# Properties predicted by machine learning for materials that may not exist

| compound | symmetry | case | functional | remark | result |
|---|---|---|---|---|---|
| Mg6Sc6ZnIn2Ni3 | P3m1 | - | ML-r2SCAN | - | incompressibility 68 GPa |
| MgB₂/GaN (0001̄) stack | - | - | ML-r2SCAN with HSE06 band edges | this method failed a lab check | Schottky barrier Φn 0.09 eV |
| Hg₀.₅Zn₀.₅S₀.₃₇₅Se₀.₆₂₅/In₀.₉₃₇₅Al₀.₀₆₂₅As₀.₃₁₂₅P₀.₆₈₇₅ heterojunction, pseudomorphic on Ge(110) | - | - | ML-HSE06+SOC | this method failed a lab check | CBO (In₀.₉₃₇₅Al₀.₀₆₂₅As₀.₃₁₂₅P₀.₆₈₇₅ − Hg₀.₅Zn₀.₅S₀.₃₇₅Se₀.₆₂₅) 0.55 eV |
| F-43m ZnTe(110) on P-4m2 CdZnTe2(100) [zincblende (110)] | - | - | ML-r2SCAN+rVV10 with HSE06 band edges | - | VBO (ZnTe − CdZnTe₂) 0.01 eV |
| SrY10In9Co3Pt7 | P-6 | - | ML-r2SCAN | - | shear modulus of elasticity 37.4 GPa |
| CuGa₂/N-terminated diamond (110) stack | - | - | ML-r2SCAN | - | interfacial energy 4.91 J/m² |
| Cr (chromium) | Im3̄m, No. 229 | single hafnium impurity atom | ML-r2SCAN | - | solution energy E_sol (elemental solute reference) 1.44 eV |
| Ge₂SeO | R3m, No. 160 | single O ↔ Se site swap, charge: 0 | ML-r2SCAN+rVV10 | - | antisite pair formation energy (nearby sites) 1.17 eV |
| ZnCaO₂ | R3̄m, No. 166 | - | ML-r2SCAN | - | shear modulus of elasticity 49 GPa |
| Ni₂CeB₂O | I4/mmm, No. 139 | single B ↔ Ni site swap, charge: 0 | ML-r2SCAN | - | antisite pair formation energy (nearby sites) 2.20 eV |
| ordered Rb₀.₅Na₀.₅ZnAs | P3̄m1, No. 164 | - | ML-r2SCAN+rVV10 | - | incompressibility 40.2 GPa |
| In₀.₂₅Ga₀.₇₅As₀.₄₃₇₅P₀.₅₆₂₅/AlAs heterojunction, pseudomorphic on In₀.₅₆₂₅Ga₀.₄₃₇₅P(110) | - | - | ML-HSE06+SOC | this method failed a lab check | CBO (AlAs − In₀.₂₅Ga₀.₇₅As₀.₄₃₇₅P₀.₅₆₂₅) 0.14 eV |
| MgCaRaTeO₆ | F4̄3m, No. 216 | - | ML-r2SCAN | - | incompressibility 130 GPa |
| SrMg2Rh | Cmcm | - | ML-r2SCAN | - | incompressibility 41.6 GPa |
| Ga₀.₅Al₀.₅As/Al₀.₅₆₂₅Ga₀.₄₃₇₅As₀.₉₃₇₅Sb₀.₀₆₂₅ heterojunction, pseudomorphic on In₀.₂₅Al₀.₇₅As(001) | - | - | ML-HSE06+SOC | this method failed a lab check | VBO (Al₀.₅Ga₀.₅As − Al₀.₅₆₂₅Ga₀.₄₃₇₅As₀.₉₃₇₅Sb₀.₀₆₂₅) -0.04 eV |
| Mo(110) on BeAl2O4(101) (olivine structure) | - | - | ML-r2SCAN+rVV10 with HSE06 band edges | - | Schottky barrier Φn 4.16 eV |
| pyrochlore La₂Zr₂O₇ (110)/β-YSF (0001) junction | - | - | ML-r2SCAN+rVV10 | this method failed a lab check | work per unit area to separate the interface into two free surfaces 1.21 J/m² |
| NbSn₂/AlGaN₂ (0001̄) stack | - | - | ML-r2SCAN | - | interfacial energy 1.64 J/m² |
| Lu3Pt on amorphous Al2O3 | - | - | ML-r2SCAN | a learned potential made the glass; this method failed a lab check | metal gate effective work function 3.38 eV |
| Pm-3m MgAg(110) on Pna21 BiInO3(010) | - | - | ML-r2SCAN+rVV10 with HSE06 band edges | this method failed a lab check | Schottky barrier Φn 1.31 eV |
| In₂Zn₃SiTeO₆ | P3m1, No. 156 | - | ML-r2SCAN+rVV10 | without LO-TO splitting | top zone-centre optical mode 916 1/cm |
| scheelite-type SrZnF₄ (101)/cubic InAs (110) junction, fit 2 | - | - | ML-r2SCAN+rVV10 | this method failed a lab check | work per unit area to separate the interface into two free surfaces 0.80 J/m² |
| Fm-3m ScB12(110) on P-4m2 InGaP2(100) [zincblende (110)] | - | - | ML-r2SCAN+rVV10 with HSE06 band edges | this method failed a lab check | Schottky barrier Φn 0.73 eV |
| a-GeTiNbOx (Ge:Ti:Nb = 68:26:6) | - | - | ML-r2SCAN | a learned potential made the glass | low-frequency dielectric constant 8.7 |
| Rh₄Ir₄NbHf₃Y₄ | F4̄3m, No. 216 | - | ML-r2SCAN | - | Drude plasma frequency 3.45 eV |
| Bi₂PtRhSr(010) | P2₁/m, No. 11 | - | ML-r2SCAN+rVV10 | - | workfunction 3.88 eV |
| In0.1875Al0.8125As0.5P0.5/AlAs0.875Sb0.125 on GaAs(001) | - | - | ML-HSE06+SOC | this method failed a lab check | VBO (In₀.₁₈₇₅Al₀.₈₁₂₅As₀.₅P₀.₅ − AlAs₀.₈₇₅Sb₀.₁₂₅) -0.41 eV |
| AgCuCoGeS₄ | P2₁, No. 4 | - | ML-r2SCAN | without LO-TO splitting | top zone-centre optical mode 387 1/cm |
| interface between Pt₃Sn (111) and bixbyite-type Sc₂O₃ (110) | - | - | ML-r2SCAN+rVV10 with HSE06 band edges | - | Schottky barrier Φn 2.87 eV |
| bilayer Sb2Se3 | - | - | ML-r2SCAN+rVV10 | this method failed a lab check | energy per unit area required to separate the layers 0.302 J/m² |
| NiSb2O6 | P42/mnm | - | ML-HSE06 | - | estimated energy band gap 2.76 eV |
| Tl/β-Ga₂O₃ (010) stack | - | - | ML-r2SCAN with HSE06 band edges | this method failed a lab check | Schottky barrier Φn 0.87 eV |